Approximate values: calculated results with some random noise added.

In approximate DFT-HSE06, the pair binding energy for (C<sub>N</sub>–F<sub>N</sub>)<sup>••</sup> from C<sub>N</sub><sup>×</sup> + F<sub>N</sub><sup>••</sup> (> 0 is attractive) associated with C on N's site next to F on N's site in wurtzite GaN (P63mc) is about -0.12 eV.
System: P on Si's site next to interstitial O in alpha-quartz SiO2 (P3221); functional: approximate DFT-HSE06; pair binding energy for E<sub>F</sub> at midgap (> 0 is attractive): 1.91 eV.
The short answer is that the approximate DFT-HSE06 pair binding energy for (C<sub>N</sub>–Li<sub>Ga</sub>)′′ from C<sub>N</sub>′ + Li<sub>Ga</sub>′ (> 0 is attractive) for C on N's site next to Li on Ga's site in wurtzite GaN (P63mc) (remark: C_N–Li_Ga can rearrange into a lower defect) is about 0.6 eV.
Entry for a Hf atom occupying a Ga lattice site paired with a Mg atom occupying a Ga lattice site in monoclinic gallia: approximate DFT-HSE06 pair binding energy for E<sub>F</sub> at the CBM (> 0 is attractive) = 0.40 eV.
Within approximate DFT-HSE06, the pair binding energy for Fermi level at the host's own trapped hole's level (> 0 is attractive) for an Al atom occupying a Hf lattice site paired with an interstitial Li atom in monoclinic hafnium dioxide (P2<sub>1</sub>/c) (remark: the host may rearrange around Al_Hf(+1)) comes to about 0.37 eV.
The approximate DFT-HSE06 pair binding energy for (Cl<sub>O</sub>–N<sub>O</sub>)′ from Cl<sub>O</sub><sup>×</sup> + N<sub>O</sub>′ (> 0 is attractive) for a Cl atom occupying an O lattice site paired with a N atom occupying an O lattice site in dicopper oxide (Pn-3m) (remark: Cl_O–N_O(-1) has rearranged away from the named sites; Cl_O–N_O can rearrange into a lower defect) is 0.62 eV.
Evaluating the pair binding energy for (Cl<sub>O</sub>–Mg<sub>Zn</sub>)<sup>•</sup> from Cl<sub>O</sub><sup>•</sup> + Mg<sub>Zn</sub><sup>×</sup> (> 0 is attractive) for a Cl atom occupying an O lattice site paired with a Mg atom occupying a Zn lattice site in B4 zinc(II) oxide with approximate DFT-r2SCAN gives -0.04 eV.
Approximate DFT-HSE06 puts the pair binding energy for (As<sub>C</sub>–S<sub>C</sub>)<sup>•</sup> from As<sub>C</sub><sup>•</sup> + S<sub>C</sub><sup>×</sup> (> 0 is attractive) for a substitutional As dopant paired with a substitutional S dopant in carbon (Fd-3m) (remark: As_C–S_C(+1) has rearranged away from the named sites; the host may rearrange around As_C–S_C(+1)) at about 0.70 eV.
The short answer is that the approximate PBE0 pair binding energy for (N<sub>O</sub>–Y<sub>Zr</sub>)<sup>••••••</sup> from N<sub>O</sub><sup>•••••</sup> + Y<sub>Zr</sub><sup>•</sup> (> 0 is attractive) for N on O's site next to Y on Zr's site in HfZrO4 (Pc, an ordered alloy) (remark: the host may rearrange around N_O–Y_Zr(+6); N_O–Y_Zr(+6) may not be converged; the host may rearrange around N_O(+5); N_O(+5) may not be converged; the host may rearrange around Y_Zr(+1)) is 1.3 eV.
Approximate DFT-HSE06 pair binding energy for Fermi level at the host's own trapped hole's level (> 0 is attractive) for a Mg atom occupying a Ga lattice site paired with a Si atom occupying a Ga lattice site in monoclinic gallia: about -0.11 eV.
Approximate DFT-r2SCAN pair binding energy for (Ca<sub>Hf</sub>–Mg<sub>Hf</sub>)′′ from Ca<sub>Hf</sub>′′ + Mg<sub>Hf</sub><sup>×</sup> (> 0 is attractive) for a Ca atom occupying a Hf lattice site paired with a Mg atom occupying a Hf lattice site in monoclinic hafnium dioxide (P2<sub>1</sub>/c) (remark: the host may rearrange around Ca_Hf–Mg_Hf(-2)): 0.76 eV.
